Machine-learning estimates, not calculations

Formula & Symmetry & System & Method & Result \\
\hline
sapphire (Al2O3) & - & interstitial Na paired with an O interstitial & estimated HSE06 & complex binding energy for total charge +1 0.34 eV \\
zinc-blende SiGe & F-43m & B at a site normally held by Si immediately neighbouring one Ag atom in place of a host Si atom, an ordered alloy & estimated HSE06 & fixed-charge binding energy for Ag_Si(0) + B_Si(-1) → Ag_Si–B_Si(-1) 0.19 eV \\